formula	method	remark	result
orthorhombic RuSb$_{2}$(110)/tetragonal CuInS$_{2}$(110) heterojunction	ML-r2SCAN+rVV10 with HSE06 band edges	-	valence band discontinuity ΔE$_{v}$ (positive if higher in RuSb$_{2}$) 0.2 eV
hexagonal BeO(11$\bar{2}$0)/cubic Si(100) heterojunction	ML-r2SCAN+rVV10 with HSE06 band edges	-	valence band discontinuity ΔE$_{v}$ (positive if higher in BeO) -4.8 eV
I-42m Cu2ZnSiTe4(103) on P3221 SiO2(10-11), fit 3	ML-r2SCAN+rVV10 with HSE06 band edges	-	valence band discontinuity ΔE$_{v}$ (positive if higher in Cu$_{2}$ZnSiTe$_{4}$) 4.6 eV
tetragonal CuInS$_{2}$(110)/orthorhombic GdGaO$_{3}$(100) heterojunction	ML-r2SCAN+rVV10 with HSE06 band edges	4f levels left out	valence band discontinuity ΔE$_{v}$ (positive if higher in CuInS$_{2}$) 3.0 eV
orthorhombic CaCl$_{2}$(010)/tetragonal CuInS$_{2}$(103) heterojunction	ML-r2SCAN+rVV10 with HSE06 band edges	-	valence band discontinuity ΔE$_{v}$ (positive if higher in CaCl$_{2}$) -2.8 eV
Immm Li2PdO2(001) on Fd-3m ZnAl2O4(100)	ML-r2SCAN+rVV10 with HSE06 band edges	-	valence band discontinuity ΔE$_{v}$ (positive if higher in Li$_{2}$PdO$_{2}$) 2.4 eV
orthorhombic AgCuS(010)/cubic BeS(110) heterojunction	ML-r2SCAN+rVV10 with HSE06 band edges	-	valence band discontinuity ΔE$_{v}$ (positive if higher in AgCuS) 1.3 eV
orthorhombic GeSe(100)/orthorhombic Cu$_{2}$CdSiSe$_{4}$(010) heterojunction	ML-r2SCAN+rVV10 with HSE06 band edges	-	valence band discontinuity ΔE$_{v}$ (positive if higher in GeSe) 0.6 eV
tetragonal HgCdTe$_{2}$(112) [zincblende (110)]/tetragonal CuInSe$_{2}$(101) heterojunction	ML-r2SCAN+rVV10 with HSE06 band edges	-	valence band discontinuity ΔE$_{v}$ (positive if higher in HgCdTe$_{2}$) 0.2 eV
cubic MgO(100)/tetragonal ZnIn$_{2}$Te$_{4}$(100) heterojunction	ML-r2SCAN+rVV10 with HSE06 band edges	-	valence band discontinuity ΔE$_{v}$ (positive if higher in MgO) -0.5 eV
orthorhombic PbO(100)/rhombohedral ZnSnF$_{6}$(01$\bar{1}$2) heterojunction	ML-r2SCAN+rVV10 with HSE06 band edges	-	valence band discontinuity ΔE$_{v}$ (positive if higher in PbO) 5.6 eV
orthorhombic Tl$_{2}$BeF$_{4}$(001)/rhombohedral RhF$_{3}$(10$\bar{1}$4) heterojunction	ML-r2SCAN+rVV10 with HSE06 band edges	-	valence band discontinuity ΔE$_{v}$ (positive if higher in Tl$_{2}$BeF$_{4}$) -0.3 eV
cubic Mg$_{2}$Si(110)/cubic ZnSe(100) heterojunction	ML-r2SCAN+rVV10 with HSE06 band edges	-	valence band discontinuity ΔE$_{v}$ (positive if higher in Mg$_{2}$Si) 1.3 eV
tetragonal ZnF$_{2}$(101)/tetragonal Ba$_{2}$SnO$_{4}$(001) heterojunction	ML-r2SCAN+rVV10 with HSE06 band edges	-	valence band discontinuity ΔE$_{v}$ (positive if higher in ZnF$_{2}$) -2.4 eV
I-42m Cu2HgGeS4(110) on I-42d CuInS2(110)	ML-r2SCAN+rVV10 with HSE06 band edges	-	valence band discontinuity ΔE$_{v}$ (positive if higher in Cu$_{2}$HgGeS$_{4}$) -0.1 eV
orthorhombic Na$_{2}$S$_{5}$(011)/hexagonal ZnO(11$\bar{2}$0) heterojunction	ML-r2SCAN+rVV10 with HSE06 band edges	-	valence band discontinuity ΔE$_{v}$ (positive if higher in Na$_{2}$S$_{5}$) 0.9 eV
rhombohedral RbYS$_{2}$(10$\bar{1}$4)/rhombohedral KDyS$_{2}$(0001) heterojunction, lattice match 2	ML-r2SCAN+rVV10 with HSE06 band edges	4f levels left out	valence band discontinuity ΔE$_{v}$ (positive if higher in RbYS$_{2}$) -1.7 eV
tetragonal CdZnTe$_{2}$(112) [zincblende (110)]/tetragonal YVO$_{4}$(110) heterojunction, lattice match 2	ML-r2SCAN+rVV10 with HSE06 band edges	-	valence band discontinuity ΔE$_{v}$ (positive if higher in CdZnTe$_{2}$) 3.7 eV
trigonal Se(10$\bar{1}$0)/SiC(110) (F$\bar{4}$3m) heterojunction	ML-r2SCAN+rVV10 with HSE06 band edges	-	valence band discontinuity ΔE$_{v}$ (positive if higher in Se) 1.2 eV
cubic AlSb(110)/trigonal SiO$_{2}$(10$\bar{1}$0) heterojunction	ML-r2SCAN+rVV10 with HSE06 band edges	-	valence band discontinuity ΔE$_{v}$ (positive if higher in AlSb) 4.0 eV
cubic Si(110)/rhombohedral Sb$_{2}$Te$_{3}$(0001) heterojunction	ML-r2SCAN+rVV10 with HSE06 band edges	-	valence band discontinuity ΔE$_{v}$ (positive if higher in Si) -0.3 eV
cubic MgAl$_{2}$O$_{4}$(100)/cubic AlAs(100) heterojunction, lattice match 2	ML-r2SCAN+rVV10 with HSE06 band edges	-	valence band discontinuity ΔE$_{v}$ (positive if higher in MgAl$_{2}$O$_{4}$) -3.6 eV
rhombohedral KNdTe$_{2}$(0001)/cubic BaSnO$_{3}$(100) heterojunction, lattice match 2	ML-r2SCAN+rVV10 with HSE06 band edges	4f levels left out	valence band discontinuity ΔE$_{v}$ (positive if higher in KNdTe$_{2}$) 2.6 eV
cubic LaP(100)/monoclinic SrNb$_{2}$O$_{6}$(010) heterojunction	ML-r2SCAN+rVV10 with HSE06 band edges	-	valence band discontinuity ΔE$_{v}$ (positive if higher in LaP) 3.9 eV